Compound	Theory	Remark	Separation work [J/m²]
NbFeSe$_{3}$ homobilayer	ML-r²SCAN+rVV10	this method failed a lab check	0.325
CoSe$_{2}$ homobilayer	ML-r²SCAN+rVV10	this method failed a lab check	0.692
TaTe$_{2}$ homobilayer	ML-r²SCAN+rVV10	this method failed a lab check	0.413
bilayer PbO	ML-r²SCAN+rVV10	this method failed a lab check	0.352
bilayer Ni2PTe2	ML-r²SCAN+rVV10	this method failed a lab check	0.361
bilayer YOBr	ML-r²SCAN+rVV10	this method failed a lab check	0.242
bilayer LiTi2O4(OH)	ML-r²SCAN+rVV10	this method failed a lab check	0.483
HfPS$_{3}$ homobilayer	ML-r²SCAN+rVV10	this method failed a lab check	0.263
WAg$_{2}$S$_{4}$ homobilayer	ML-r²SCAN+rVV10	this method failed a lab check	0.235
PdOsSe$_{4}$ homobilayer	ML-r²SCAN+rVV10	this method failed a lab check	0.480
bilayer LuSe3	ML-r²SCAN+rVV10	this method failed a lab check	0.385
CrAgP$_{2}$Se$_{6}$ homobilayer	ML-r²SCAN+rVV10	this method failed a lab check	0.262